Estimated by a model fitted to DFT

{"formula": "Nb₃Au(100)/MgS(100) stack", "xc": "ML-predicted r2SCAN+rVV10", "remark": "this method failed a lab check: work of separation", "interfacial work of separation [J/m2]": 1.48}
{"formula": "V(110)/V₂O₅(001) (shcherbinaite type)", "xc": "ML-predicted r2SCAN+rVV10", "remark": "this method failed a lab check: a work of adhesion's change between two substrates", "interfacial work of separation [J/m2]": 3.83}
{"formula": "P213 PdGa(100) on R-3m NaRhO2(10-14)", "xc": "ML-predicted r2SCAN+rVV10", "remark": "this method failed a lab check: work of separation", "interfacial work of separation [J/m2]": 1.47}
{"formula": "Cr₃C₂(001)/TaRu(110) stack", "xc": "ML-predicted r2SCAN+rVV10", "interfacial work of separation [J/m2]": 5.44}